1. triclinic Nb2Se9 (space group P-1), substitutional Br on the Se site: ML-HSE06 hybrid DFT (remark: further charges may be stable) transition level above valence band (0/-1) 0.58 eV
2. tetragonal CuAlCl4 (copper(I) tetrachloroaluminate) (space group P-42c), H in an interstitial position: ML-r2SCAN with HSE06 band edges (remark: further charges may be stable) transition level above valence band (0/-1) 2.16 eV